crystal  space group  case  method  remark  result
melt-quenched amorphous Si14Te77S9 (at.%)  -  -  ML-r²SCAN with HSE06's shift  a learned potential made the glass; this method failed a lab check  estimated Eg (Tauc) 0.71 eV
Cu15AgBa16O24  Cm  V_Cu^{×} center, Cu-rich chemical potentials  ML-r2SCAN meta-GGA  -  defect formation enthalpy ΔHf 1.08 eV
chalcopyrite Ga0.5Al0.5P  -  Si_Ga center, under the most favorable growth conditions for the defect  ML-r²SCAN with HSE06 band edges  further charges may be stable  formation energy (EF = Eg/2) 0.01 eV
SnAg5Pd6  P2/m  -  ML-r2SCAN meta-GGA  -  enthalpy of formation -0.20 eV atom⁻¹